Surrogate-model predictions

Calculations on Br on O's site next to Ga on In's site in c-In2O3 with ML-estimated HSE06 (remark: shallow levels aren't counted) yield a thermodynamic charge transition level (+3/+1) from the valence band of 0.45 eV.
With estimated r2SCAN, we obtain for vacancy-assisted Nb on Pt sites (with V_Pt) in fcc Pt a migration barrier of 1.4 eV.
Calculations on a Cd_Si substitution beside C on the Si site in β-Si3N4 with ML-HSE06 yield an energy released by the reaction C_Si(0) + Cd_Si(-1) → C_Si–Cd_Si(-1) of 1.11 eV.
With estimated HSE06, we obtain for diffusing S interstitials, q = -2 in 3C-SiC a migration barrier of 1.87 eV.
With surrogate HSE06, we obtain for Mg on the Zn site next to Sb replacing a Zn atom in wurtzite ZnO (remark: shallow levels aren't counted) a position of the +3/+2 level above the VBM of 1.49 eV.
Calculations on the Lu_Hf-Mg_Hf pair in monoclinic HfO2 with ML-estimated HSE06 yield a binding energy when E_F lies at the conduction band's bottom of -0.33 eV.
Calculations on B on Hf's site next to C on O's site in HfZrO4 (Pc) (an ordered alloy) with ML-HSE06 (remark: shallow levels aren't counted) yield a +1/-3 ionization level above the VBM of 3.7 eV.
Calculations on the 1NN complex of one Na atom in an interstitial position with the C_N substitutional defect in wurtzite AlN with ML-HSE06 yield a binding energy (positive if they attract) (between neutral defects) of 4.83 eV.
With ML-predicted HSE06, we obtain for the Mg_Ga-Ni_Ga complex in zinc-blende GaAs a binding energy (positive if they attract) (Mg_Ga(-1) + Ni_Ga(0) → Mg_Ga–Ni_Ga(-1)) of 0.05 eV.
With ML-estimated HSE06, we obtain for the Mg vacancy next to a Co interstitial in periclase (MgO) (remark: shallow levels aren't counted) an energy of the 0/-1 transition below the conduction band bottom of 2.31 eV.
Calculations on the C_La-Ca_La complex in hexagonal La2O3 (P-3m1) with ML-HSE06 yield a binding energy of the neutral pair of 4.55 eV.
Calculations on a nearest-neighbor pair of Si replacing a Mo atom and a C_S substitution in bulk 2H-MoS2 with ML-estimated HSE06 yield an energy released by the reaction C_S(-1) + Si_Mo(-1) → C_S–Si_Mo(-2) of 0.49 eV.
Calculations on a Br atom occupying a Si site next to S at a Si site in silicon with estimated HSE06 (remark: shallow levels aren't counted) yield a transition level above valence band (+3/+2) of 0.35 eV.
With ML-estimated HSE06, we obtain for silicon migration by the interstitial mechanism in WS2 (P63/mmc) (bulk 2H, charge +2) a migration barrier of 1.28 eV.
Calculations on Ca(i) [+2] in InGaZnO4 (P2/m) (ordered crystalline) with surrogate HSE06 yield a migration barrier of 1.04 eV.
Calculations on chlorine in place of one oxygen atom paired with substitutional tungsten on the aluminum sublattice in alpha-Al2O3 with ML-predicted HSE06 yield a pair binding energy at total charge -1 of 1.89 eV.
With ML-HSE06, we obtain for a complex of Ga on the P site and Ga substituting for P in zinc-blende InP (F-43m) a neutral complex dissociation energy of 0.85 eV.
Calculations on a Ca_Si substitution next to titanium at a silicon site in orthorhombic Si2N2O with ML-predicted HSE06 yield a Fermi-level-dependent binding energy at the conduction band's bottom of -1.63 eV.
With ML-HSE06, we obtain for N on O's site next to Na on Si's site in α-quartz SiO2 (remark: shallow levels aren't counted) a transition level below conduction band (-1/-2) of 3.37 eV.
Calculations on a vacancy of Y next to interstitial C in bixbyite Y2O3 with ML-predicted HSE06 yield a charge-conserving binding energy for v_Y(-1) + C_i(+4) → v_Y–C_i(+3) of 4.17 eV.
With ML-estimated HSE06, we obtain for Al on Ga's site next to Hf on Ga's site in wurtzite GaN a binding energy of the pair in charge state +1 of 0.02 eV.
With ML-estimated HSE06, we obtain for a complex of Zn substituting for Ga and interstitial F at nearest-neighbour separation in β-Ga2O3 (remark: shallow levels aren't counted) a E(0/-1) − E_VBM of 1.33 eV.
Calculations on substitutional Ti on the B site and a vacant N site on neighbouring sites in bulk hexagonal BN with ML-predicted HSE06 (remark: shallow levels aren't counted) yield a transition level above valence band (0/-1) of 4.2 eV.
Calculations on Si substituting for C adjacent to interstitial Li in diamond with surrogate HSE06 yield a binding energy (positive if they attract) (Fermi level at mid-gap) of 0.22 eV.